A fitted model's guesses for possibly hypothetical materials (not first-principles results).

Task: estimate the ML-HSE06 with spin-orbit coupling where it matters, averaged at 300 K, over all directions result for Li15Be2Si4SnP13 (space group P2_1/m).
Answer: average effective mass of holes with the HSE06 hybrid functional 0.73 m0

Q: What does ML-r²SCAN give for TlAg2CrF6 (space group R-3)?
A: The effective mass of holes is 7.1 m0.

Q: What does ML-r2SCAN+rVV10 give for Na5InCl8 (space group Cmmm)?
A: The effective mass of holes is 5.1 m0.

Q: What does ML-r²SCAN give for GdY17Ga6O36 (space group P1)?
A: The effective mass of holes is 7.1 m0.

Q: What does ML-r²SCAN give for LiC2N3 (space group P2_1/c)?
A: The effective mass of holes is 4.2 m0.

Q: What does ML-r2SCAN+U give for Tl2HgF6 (space group Immm)?
A: The effective mass of holes is 2.89 m0.

Task: estimate the ML-r2SCAN+rVV10 result for La6RuCl11 (space group C2/m).
Answer: effective mass of holes 3.9 m0

Task: estimate the ML-r2SCAN+rVV10 result for In2ScI8 (space group C2/m).
Answer: effective mass of holes 3.5 m0

Task: estimate the ML-r2SCAN+rVV10 result for C20H20N2O8Zn (space group P-1).
Answer: effective mass of holes 10.1 m0

Q: What does ML-r²SCAN give for Cd5In3Ga5Bi2Te20 (space group I-4)?
A: The effective mass of holes is 0.95 m0.

Task: estimate the ML-HSE06 with spin-orbit coupling where it matters, averaged at 300 K, over all directions result for Cd2TeSe (space group R3m) (carriers: both).
Answer: average effective mass of holes with the HSE06 hybrid functional 0.51 m0

Task: estimate the ML-r²SCAN result for TlH3As2O6 (space group P2_1/c).
Answer: effective mass of holes 3.3 m0

Task: estimate the ML-r2SCAN, averaged at 300 K, over all directions result for Ba3In4O9 (space group R32).
Answer: average hole effective mass 3.04 m0

Q: What does ML-r2SCAN+rVV10 give for C10H12IN5O3 (space group P2_1)?
A: The effective mass of holes is 8.1 m0.

Task: estimate the ML-r2SCAN+U result for LuVS2 (space group P2/c).
Answer: effective mass of holes 1.44 m0

Task: estimate the ML-r²SCAN result for TlSO3Cl (space group R-3m).
Answer: effective mass of holes 2.68 m0